Estimated by a model fitted to DFT

According to ML-DFT (r2SCAN), interstitial Pd diffusion in GeO2 (space group P4_2/mnm) (rutile, neutral charge state) has a migration barrier of 0.41 eV.